Estimates, from a fitted model

Columns: ML-estimated enthalpy of formation [eV/at.]; ML-estimated Debye temperature [kelvins]; ML-estimated microhardness [gigapascals]; ML-estimated total thermal conductivity [W/(cm K)]; ML-estimated shear modulus [GPa]
Mn3MoN6 | -0.27 456 7.6 0.081 55
ScI3 (scandium iodide) (R-3) | -1.40 136 1.1 0.0123 10
Si3Ni2 | -0.35 495 10 0.51 66
Zr2Y | -0.06 256 1.4 0.138 30
Bi2Co4O9 | -1.32 356 6.4 0.0343 51
MoHfO4 | -2.89 494 12 0.0476 90
CuAl2Cd | -0.10 333 3.9 0.80 41
SmSbO4 (samarium orthoantimonate) | -2.66 427 7.0 0.052 66
LuOF (lutetium oxyfluoride) (R-3m) | -4.18 385 6.9 0.063 76
ZnPO5 | -1.73 361 4.4 0.0263 21
Sn3Hf | -0.32 221 1.7 0.260 33
Mn2Si | -0.33 554 11 0.092 100
RuSn3 | -0.18 251 3.6 0.068 42
Lu4PPt (F-43m) | -1.04 210 5.5 0.0267 39
V2OGe | -1.22 425 5.4 0.069 68
Bi6Ag3AsSe13 | -0.26 161 1.0 0.00447 16
Mn3O2 | -1.47 449 6.8 0.089 59
CdSrO3 | -1.78 324 4.1 0.0186 37
PPt2 | -0.44 204 4.6 0.287 38
Y2BaSe4 (Pnma) | -2.25 239 2.5 0.0152 28
O5Al3 | -3.46 1036 19 0.363 160
ErAl3Sb4 | -0.44 247 3.3 0.060 25
GaN2 | -0.08 701 22 0.348 140
Sm2Y | -0.04 179 0.62 0.081 20